Within ML-r2SCAN, Ag₈InAl₆NpF₃₂ (space group P1̄) is found to have a density of 5.3 g/cm³. Ba₂SrS₃ (barium strontium sulfide) (space group P3̄m1) was studied in ML-r²SCAN+rVV10 shifted to the HSE06 gap, where its refractive index at 589 nm (across c) equals 2.2. Within ML-r²SCAN+U+rVV10, Cs2MoBr6 (space group Fm-3m) is found to have a predicted gap slope with log volume of 1.3 eV. Rb₂KAsF₆ (space group Fm3̄m) was studied in ML-HSE06, where its predicted band gap with spin-orbit coupling equals 5.8 eV. Within ML-r2SCAN, the Sr-Ag-Zn compound Sr₄Ag₂Zn (space group R3̄m) (remark: probably metallic, and in good metals electrons carry most of the heat) is found to have a minimum lattice thermal conductivity of 0.32 W/(m K). Cu3Pb4Ga (space group Pmma) was studied in ML-r2SCAN, where its interband ε2 (1 eV) equals 56. Within ML-GW (G₀W₀@r²SCAN), Ba4SnGe3W4S16 (space group P-1) is found to have a predicted least direct gap with spin-orbit coupling of 2.4 eV. the Sr-La-Gd-Sc compound SrLa₂GdSc (space group P4/mmm) was studied in ML-r2SCAN, where its lowest plasma frequency equals 1.7 eV. the Cu-Pt-Rh compound Cu₂Pt₁₃Rh (space group P4/mmm) was studied in ML-r2SCAN, where its Young's modulus equals 230 GPa. Within ML-r2SCAN, Mg2Al2ZnAs4 (space group C2/c) (at 300 K) is found to have a heat capacity weighted anharmonic linewidth percent of frequency of 3.8. ScTa₁₂In₃B₈ (scandium tantalum indium boride) (space group P4mm) was studied in ML-r2SCAN, where its vibrational free energy (1000 K) equals -289 meV/atom. La(HF)(BF₄)₂F (space group C2) was studied in ML-r2SCAN, where its hole Frohlich coupling equals 18.